Estimates for ideal, clean interfaces

Q: What does ML-estimated r²SCAN+rVV10 give for fcc gold(100)/cubic magnesium germanide (110) (remark: this method failed a lab check: work of separation)?
A: The work of separation is 2.18 J/m².

Task: estimate the ML-estimated r²SCAN+rVV10 result for orthorhombic germanium monosulfide (100)/chalcopyrite copper aluminum ditelluride (001).
Answer: work of separation 0.28 J/m²